Estimates, from a fitted model

Table. ML-estimated energy gap [eV].
ScAg0.9Li0.1P2Se6: 1.63
CSi2: 1.65
Ba2As1.5Sb0.5S5: 1.97
O8P2RbSb: 4.60
NaCoSe2: 0.87
CaHo2Te4: 1.49
Ca7HfN6: 2.34
Ga1.2Fe0.8O3 [C2/m]: 2.44
Cd0.03Ga0.97Sb0.99Te0.01: 0.70
Eu3Ag3Bi2Se9: 0.89
Ca4V2(S2O7)3 [Fdd2, no. 43]: 2.87
Eu2MnSe0.2S3.8: 1.56
Mg0.2Co0.8O: 2.94
BaLiCl3 [Pm-3m, no. 221]: 7.86
HgBi2S2Br4: 2.07
Zn2Eu3(AsO5)2: 2.69
SiSbTe2.82S0.18: 0.68
Cs2Se: 3.26
Sr2MnSi0.1Ge1.9O7: 3.57
Sr4Zr3BiO12: 3.94
PdMoSe4: 0.86
Sr7.307Mg0.7Ge2.043Bi7.949Se24: 0.74
Mg4.8Ni1.2PdO8: 2.25
KYSe2: 3.27
CsNb0.08Au0.92S [Cmcm, no. 63]: 2.42
LiHgSbSe3: 1.36
AsRhSb: 0.88
SbNCl6O2: 2.62
NaHoMo2O8: 3.84
YCu3H6Se6Cl3: 1.73
PrFe2RuO6 [Pc, no. 7]: 0.82
Be2SiSe2O2: 4.34